Estimates only: a machine-learned model predicted what each named method would give, and no value below is a calculation or measurement. Some random noise has been added.

The ML-HSE06 value of the binding energy (positive if they attract) (between neutral defects) for the tungsten–scandium complex (W_La–Sc_i) in hexagonal La2O3 is 1.8 eV.
If you need the binding energy (positive if they attract) (between neutral defects) for F on O's site next to W on Ge's site in rutile GeO2 (P42/mnm), ML-HSE06 gives about 2.4 eV.
Note on a manganese atom occupying a boron lattice site paired with the fluorine interstitial (Mn_{B}–F_{i}) in h-boron nitride (P63/mmc, #194): binding energy (neutral pair from neutral constituents, positive = bound) with ML-HSE06 is about 1.5 eV.
The value we adopt for the ML-HSE06 neutral-pair binding energy of a pair of adjacent defects in 1L MoSe2 comprising an adsorbed cobalt atom and one chromium atom in place of a host Mo atom is 1.88 eV.
System: the F(i)–Zn(i) pair in cubic BAs; functional: ML-HSE06; pair binding energy for neutral pair from neutral constituents (positive means attraction): 1.4 eV.
Property: binding energy of the complex (neutral pair from neutral constituents, positive means attraction); system: interstitial Ag next to interstitial Ni in rhombohedral LaAlO3 (R-3c); ML-HSE06 value: 0.7 eV.
In the case of Ge on W's site next to interstitial C in 2H-WS2 (P63/mmc), the binding energy (positive if they attract) (between neutral defects) from ML-HSE06 is 1.80 eV.
For the Ni-Ti pair (Ni(Ti)–Ti(i)) in antiferrodistortive SrTiO3, the ML-HSE06 complex binding energy (positive means attraction) for neutral pair from neutral constituents is 7.5 eV.
The ML-HSE06 binding energy (positive if they attract) (between neutral defects) for P on O's site next to interstitial Ti in theta-Al2O3 (C2/m) is 5.3 eV.
The predicted pairing energy (energy released on pairing) for neutral defects for S$_{i}$-Ga$_{Si}$ in 4H-carborundum, using ML-HSE06, is about 1.5 eV.
The ML-HSE06 value of the binding energy (positive if they attract) (between neutral defects) for a pair made of a chromium dopant on a silicon site and a copper dopant on a silicon site (Cr_Si–Cu_Si) in 4H-carborundum is about 1.2 eV.
Based on ML-HSE06, the pairing energy for neutral defects (isolated defects minus complex) for Cl replacing O neighboring Se replacing O (ClO–SeO) in cubic yttrium oxide is estimated at 0.04 eV.
For Si on In's site next to Te on O's site in bixbyite In2O3 (Ia-3), the association energy for neutral pair from neutral constituents (positive means attraction) at the ML-HSE06 level of theory is 0.5 eV.
ML-HSE06 puts the binding energy for neutral defects (> 0 is attractive) for the complex formed by bromine at the fluorine position and platinum at the calcium position (Br$_{F}$–Pt$_{Ca}$) in fluorite CaF$_2$ at about 1.0 eV.
ML-HSE06 | a defect pair of a Ni-for-Ga substitution and a Pd interstitial in gallium monophosphide (GaP) | pairing energy (isolated defects minus complex) for neutral pair from neutral constituents | 0.85 eV
For the Eb (neutral defects, positive = bound) for F on O's site next to P on O's site in cubic Sc2O3 (Ia-3), the ML-HSE06 value is about 3.2 eV.
For an extra copper atom on the monolayer with one manganese atom adsorbed on the sheet as its nearest neighbour in 1L MoS2, we find the ML-HSE06 defect-pair binding energy (all species neutral, positive for attraction) to be 1.3 eV.
Going by ML-HSE06, the binding energy (positive if they attract) (between neutral defects) for a vacancy of O next to Bi on O's site in α-Al2O3 (R-3c) should be 4.4 eV.
